Estimates for ideal, clean interfaces

Task: estimate the surrogate r2SCAN+rVV10 result for a Li(100)/Gd₃NbO₇(111) stack (remark: this method failed a lab check: work of separation).
Answer: work of separation 1.71 J/m²

Task: estimate the surrogate r2SCAN+rVV10 result for Fd-3m MgRh2O4(110) on F-43m GaSb(110).
Answer: work of separation 1.87 J/m²

Q: What does surrogate r2SCAN+rVV10 give for Pm-3m ThRh3(110) on P4/nmm AgLaOS(001) (remark: this method failed a lab check: work of separation)?
A: The work of separation is 2.45 J/m².

Q: What does surrogate r2SCAN+rVV10 give for a Pt(100)/ZnAl₂Se₄(001) stack (remark: this method failed a lab check: work of separation)?
A: The work of separation is 1.98 J/m².

Task: estimate the surrogate r2SCAN+rVV10 result for an As₂S₃(010)/Na₂Te(110) stack.
Answer: work of separation 0.29 J/m²

Task: estimate the surrogate r2SCAN+rVV10 result for a CoAl(110)/B-terminated MgB₂(0001) (aluminium diboride type) stack (remark: this method has passed no lab check, and failed one on pairs that react).
Answer: work of separation 4.77 J/m²

Task: estimate the surrogate r2SCAN+rVV10 result for an YSb(100)/KCl(100) stack (remark: this method failed a lab check: work of separation).
Answer: work of separation 0.54 J/m²

Q: What does surrogate r2SCAN+rVV10 give for a HfSi(001)/BeO(101̄0) stack (remark: this method failed a lab check: work of separation)?
A: The work of separation is 0.81 J/m².

Task: estimate the surrogate r2SCAN+rVV10 result for an Ag(100)/AgCuS(010) stack (remark: this method failed a lab check: work of separation).
Answer: work of separation 1.26 J/m²

Q: What does surrogate r2SCAN+rVV10 give for an AlN(101̄0)/MgCO₃(101̄4) stack?
A: The work of separation is 1.16 J/m².

Q: What does surrogate r2SCAN+rVV10 give for a trigonal La₂O₃(011̄1)/Ga₂Te₅(100) stack?
A: The work of separation is 0.39 J/m².

Task: estimate the surrogate r2SCAN+rVV10 result for a Ta(110)/PbWO₄(001) (scheelite type) stack (remark: this method failed a lab check: a work of adhesion's change between two substrates).
Answer: work of separation 1.87 J/m²

Task: estimate the surrogate r2SCAN+rVV10 result for a BaAg₅(0001)/MgBr₂(0001) stack (remark: this method failed a lab check: work of separation).
Answer: work of separation 0.38 J/m²

Q: What does surrogate r2SCAN+rVV10 give for a Cr₃C(010)/OsAs₂(010) stack (remark: this method failed a lab check: work of separation)?
A: The work of separation is 3.94 J/m².

Q: What does surrogate r2SCAN+rVV10 give for a CaZnF₄(101)/AlInN₂(100) [wurtzite (11-20)] stack?
A: The work of separation is 1.98 J/m².

Task: estimate the surrogate r2SCAN+rVV10 result for I4/mmm Gd2BiO2(001) on P-4m2 AlInAs2(001) [zincblende (100)] (remark: this method failed a lab check: work of separation).
Answer: work of separation 1.82 J/m²

Task: estimate the surrogate r2SCAN+rVV10 result for an Au(100)/AgBr(111) stack (remark: this method failed a lab check: work of separation).
Answer: work of separation 1.09 J/m²

Q: What does surrogate r2SCAN+rVV10 give for Fm-3m Ir(100) on P63/mmc Mg(0001)?
A: The work of separation is 4.5 J/m².

Task: estimate the surrogate r2SCAN+rVV10 result for Cmcm HfSi2(021) on Pm-3m TmMg(110).
Answer: work of separation 2.96 J/m²

Task: estimate the surrogate r2SCAN+rVV10 result for an Ir₂Si(010)/BaO(100) stack (remark: this method failed a lab check: work of separation).
Answer: work of separation 0.85 J/m²

Task: estimate the surrogate r2SCAN+rVV10 result for a Ta₂O₅(100)/ZnPtF₆(011̄2) stack.
Answer: work of separation 0.82 J/m²

Task: estimate the surrogate r2SCAN+rVV10 result for Fm-3m Tl2PtCl6(110) on P213 OsSi(110).
Answer: work of separation 0.9 J/m²

Task: estimate the surrogate r2SCAN+rVV10 result for a TiN(001)/LiGaO₂(100) (β-NaFeO2 type) stack (remark: this method failed a lab check: a work of adhesion's change between two substrates).
Answer: work of separation 1.69 J/m²

Q: What does surrogate r2SCAN+rVV10 give for a Ta₅B₆(010)/YH₂(111) stack?
A: The work of separation is 2.77 J/m².

Task: estimate the surrogate r2SCAN+rVV10 result for a SmRh(110)/Be(0001) stack.
Answer: work of separation 2.84 J/m²

Q: What does surrogate r2SCAN+rVV10 give for an YbHg(110)/Bi₂Te₂S(0001) stack (remark: this method failed a lab check: work of separation)?
A: The work of separation is 1.13 J/m².

Q: What does surrogate r2SCAN+rVV10 give for a NiSi(111)/CuPN₂(110) stack (remark: this method failed a lab check: work of separation)?
A: The work of separation is 2.48 J/m².

Q: What does surrogate r2SCAN+rVV10 give for a Co₂MnSn(111)/tetragonal ZrO₂(001) stack (remark: this method failed a lab check: work of separation)?
A: The work of separation is 2.01 J/m².

Q: What does surrogate r2SCAN+rVV10 give for Pm-3n V3Si(100) on P63/mmc Ru(10-11)?
A: The work of separation is 5.72 J/m².

Q: What does surrogate r2SCAN+rVV10 give for a TmAu(110)/CuGaTe₂(110) stack (remark: this method failed a lab check: work of separation)?
A: The work of separation is 1.59 J/m².

Task: estimate the surrogate r2SCAN+rVV10 result for a Nb₂AlC(0001)/HfMo₂(100) stack.
Answer: work of separation 4.66 J/m²

Q: What does surrogate r2SCAN+rVV10 give for Fd-3m YRh2(111) on P-31c Ti3O(10-10)?
A: The work of separation is 3.69 J/m².